ML estimates (not simulated directly).

Crystal	Space group	Case	Functional	Remark	Result
NdNbO4(22-1)/Ge(111) heterojunction	-	-	ML-r2SCAN+rVV10 with HSE06 band edges	4f levels left out	valence offset (film less substrate) -4.1 eV
amorphous SiO2 with a BaRu metal gate	-	-	ML-r²SCAN	a learned potential made the glass; this method failed a lab check	effective work function 2.8 eV
YPt3(111)/CuCrO2(1-102)	-	-	ML-r2SCAN+rVV10 with HSE06 band edges	this method failed a lab check	electron barrier 1.8 eV
tetragonal In2LiAsSe2	I-4m2	-	ML-r2SCAN+rVV10	-	mean lattice thermal conductivity with one isotope of each element at 300 K by the Boltzmann equation in r2SCAN 10 W/(m K)
CuAlSe2(101)/LaTaO4(100) heterojunction	-	-	ML-r2SCAN+rVV10 with HSE06 band edges	-	valence offset (film less substrate) 2.7 eV
tetragonal Rb2SrO2 (rubidium strontium oxide)	I4/mmm	(100) face	ML-r2SCAN+U	-	ionization energy 2.4 eV
monoclinic Cu2HgSiTl2S2 (100)	C2	-	ML-r²SCAN	-	ionization energy 4.1 eV
tetragonal Sr2BrClF2	P4mm	-	ML-r2SCAN+rVV10	-	formation energy -3.5 eV/atom